| formula | symmetry | theory | density [g/cm³] |
|---|---|---|---|
| O4Sc21Sn8Ti3 | No. 164 | ML-r2SCAN+rVV10 | 5.02 |
| Al4BaS7 | No. 7 | ML-HSEsol | 2.88 |
| AlIr4Sn3Y2 | No. 115 | ML-DFT-r2SCAN | 10.9 |
| I2Lu2Si | No. 166 | ML-r2SCAN+rVV10 | 6.86 |